Neither calculated nor measured, every value below is a machine-learned model's estimate of what the named method would find. Some random noise has been added.

Using ML-HSE06, we find that the binding energy (neutral pair relative to its separate neutral parts, positive if bound) for rutile TiO2 with Zn occupying one Ti site sitting right next to a single Ti interstitial is about 4.8 eV.
Q: What is the ML-HSE06 total binding energy for the vacancy-dopant cluster Sn2V in germanium (remark: all defects neutral)? A: about 1.0 eV.
[ML-r2SCAN] The segregation energy for an interface between Hf3Rh5 and Ge(001) containing the Fe interstitial (remark: an idealized interface) is -2.26 eV.
Question: For Ge on the Si sublattice at an interface site in the CaAl2/Si(001) stack (remark: an idealized interface), what is the dopant segregation energy (best interface site relative to the semiconductor interior, negative if the interface is preferred) in ML-r2SCAN? Answer: -0.3 eV.
Applied to the interface between W(110) and MnP-type PtSi(111) containing 9.0 atoms of H per square nanometre (remark: not checked against measurements), ML-r2SCAN gives the relaxed separation work as 1.8 J/m2.
Density functional theory with ML-HSE06 puts the binding energy (cost of moving the two defects far apart, all species neutral) for an interstitial W atom in the first coordination shell of one Cr atom in an interstitial position in Si at 0.74 eV.
Density functional theory with ML-r2SCAN puts the minimum segregation energy (interface minus semiconductor interior, at the most favourable site) for an extra vanadium atom between lattice sites in the interfacial region of Au/Si(111) (remark: an idealized interface) at -1.51 eV.
ML-r2SCAN puts the relaxed work of separation (impurity left on the energetically preferred surface) for an interface holding 4.2e14 atoms/cm² of C between K(110) and Ta-ended TaN(0001) (tungsten carbide structure) (remark: not checked against measurements) at 1.3 J/m².
For the 1NN complex of an interstitial Pt atom with an interstitial Pt atom in Ge (remark: all defects neutral), we find the ML-HSE06 pair binding energy to be 0.7 eV.
At the ML-HSE06 level, the neutral complex binding energy for Ba at a site normally held by Si immediately neighbouring Au at an interstitial site in silicon is 2.4 eV.
For a substitutional Ga atom sitting between the Mo (bcc) film and the Si(110) surface (remark: an idealized interface), we find the ML-r2SCAN segregation energy (dopant energy at the best interface site minus that inside the semiconductor) to be -0.7 eV.
The ML-HSE06 number for the defect-pair binding energy of the Ti interstitial next to substitutional W on the N site in Si2N2O (Cmc21) (remark: all defects neutral) is 4.04 eV.
The ML-HSE06 neutral-state binding energy for ZnS (F-43m) with the B-on-Zn substitution sitting right next to interstitial Ta is 2.8 eV.
The predicted binding energy (separated minus paired, all defects neutral) for the 1NN complex of a single Si atom replacing Ge with Mo at a site normally held by Ge in Ge, using ML-HSE06, is about 0.2 eV.
For 3C-SiC containing F at an interstitial site and a single Ta atom replacing Si as nearest neighbours (remark: all defects neutral), ML-HSE06 gives the defect-defect binding energy as 2.48 eV.
Evaluating the pair binding strength (energy by which the neutral pair lies below its separate neutral constituents) for substitutional C on the Ge site paired with Cu on the Ge sublattice at nearest-neighbour distance in Ge (Fd-3m) with ML-HSE06 gives 0.4 eV.
In this work, the neutral-pair binding energy for a pair of adjacent defects in ZnS comprising a single C atom replacing Zn and interstitial F at the ML-HSE06 level is 4.0 eV.
